Surrogate-model predictions

At the ML-estimated HSE06 level, interstitial Na beside a Li interstitial in diamond cubic Si [Fd-3m] (remark: shallow levels aren't counted) shows a +2/0 thermodynamic level (from VBM) of 0.98 eV.